Machine-learning estimates for real and hypothetical materials:

According to ML-r2SCAN, Mn$_{4}$Zn$_{8}$CoGe$_{10}$Ru (space group C2, #5) has an absorptive part of the interband relative permittivity at 1.25 eV of 34. According to ML-r2SCAN, Y$_{2}$Rh$_{4}$ZnAl (space group P4/mmm, #123) has an absorptive part of the interband relative permittivity at 1.25 eV of 33.